ML estimates for known or invented materials (not calculations):

Formula	Space group	System	Functional	Lattice contribution to thermal conductivity in the isotopically pure limit [W/mK]
LiAlSi2As4	Pban	at 300 K	ML-DFT-r2SCAN	14.7